Surrogate-model predictions

cubic LaSn3 (110) grown on monoclinic MoTe2 (001) by ML-predicted r2SCAN+rVV10 → work of separation 0.74 J/m2
tetragonal MoSi2 (110) grown on hexagonal Mg (0001) by ML-predicted r2SCAN+rVV10 → work of separation 2.15 J/m2
full-Heusler Co2MnGe (110) grown on orthorhombic PtSi (101) by ML-predicted r2SCAN+rVV10 → work of separation 3.25 J/m2
cubic ScPt (110) grown on cubic TiIr3 (110) by ML-predicted r2SCAN+rVV10 → work of separation 4.34 J/m2
tetragonal TiAl (101) grown on cubic SrPd2 (110) by ML-predicted r2SCAN+rVV10 → work of separation 2.85 J/m2
I41/a CaMoO4(001) on R-3c Ga2O3(01-12) by ML-predicted r2SCAN+rVV10 → work of separation 1.63 J/m2
P63/mcm Y5Si3(0001) on I4/mmm In(101) by ML-predicted r2SCAN+rVV10 → work of separation 2.12 J/m2
tetragonal Fe2B (211) grown on hexagonal YGa2 (10-11) by ML-predicted r2SCAN+rVV10 → work of separation 2.85 J/m2
orthorhombic Nb2C (100) grown on hexagonal Ti (10-11) by ML-predicted r2SCAN+rVV10 → work of separation 4.37 J/m2
tetragonal Ta3B2 (111) grown on hexagonal Hf (0001) by ML-predicted r2SCAN+rVV10 → work of separation 4.67 J/m2
hexagonal CaIn2P2 (0001) grown on cubic Rb2Te (111) by ML-predicted r2SCAN+rVV10 → work of separation 0.56 J/m2
orthorhombic PtGe2 (110) grown on hexagonal MoP (10-11) by ML-predicted r2SCAN+rVV10 → work of separation 2.32 J/m2